These calculated values have been blurred a little, so none is exact.

Property: segregation energy (from the interior of GaSb); system: the N-on-Sb substitutional defect at the interface of InAs on (001)-oriented GaSb (incorporated dose: 0.66x10^14 at/cm2); approximate r2SCAN meta-GGA value: about -0.43 eV.
For N in place of As or P at the interface of In0.5Al0.5As on InP(001) (1.43×10¹⁴ per cm²), approximate r2SCAN meta-GGA gives the segregation energy (from the interior of InP) as -0.35 eV.
The approximate HSE06 hybrid DFT number for the segregation energy (from the interior of GaAs) of the P-on-As substitutional defect at the interface of Al0.5Ga0.5As on (001)-oriented GaAs (incorporated dose: 1.56x10^14 at/cm2) is about 0.0 eV.
The segregation energy (from the interior of AlN) that approximate r2SCAN meta-GGA assigns to In substituting for Al or Ga at the AlN/GaN(0001) interface (incorporated dose: 0.71x10^14 at/cm2) is about -0.02 eV.
The table lists the approximate r2SCAN meta-GGA segregation energy (from the interior of In0.5Ga0.5As) for H as an interstitial at the interface of In0.5Ga0.5As on InP(001) (1.43×10¹⁴ per cm²) as 0.05 eV.
For interstitial H at the Si0.75Ge0.25/Si(001) interface (incorporated dose: 1.69x10^14 at/cm2) (remark: the alloy is an ordered stand-in), the approximate r2SCAN meta-GGA segregation energy (from the interior of Si0.75Ge0.25) is 0.0 eV.
The approximate HSE06 hybrid DFT data give the segregation energy (from the interior of Si0.5Ge0.5) for the Si0.5Ge0.5/Ge(001) heterojunction with an interfacial Ge or Si atom replaced by C (incorporated dose: 1.55x10^14 at/cm2) (remark: the alloy is an ordered stand-in) as -0.11 eV.
The approximate r2SCAN meta-GGA result for the segregation energy (from the interior of Si0.25Ge0.75) of O as an interstitial at the interface of Ge on Si0.25Ge0.75(001) (1.59×10¹⁴ per cm²) (remark: the alloy is an ordered stand-in) is about 0.0 eV.
The approximate HSE06 hybrid DFT data give the segregation energy (from the interior of Ge) for Si in place of Ge at the interface of GaAs on Ge(001) (1.55×10¹⁴ per cm²) as about 0.0 eV.
Entry for Cd substituting for Al or Ga at the Al0.25Ga0.75As/GaAs(001) interface (incorporated dose: 1.56x10^14 at/cm2): approximate HSE06 hybrid DFT segregation energy (from the interior of GaAs) = -0.1 eV.
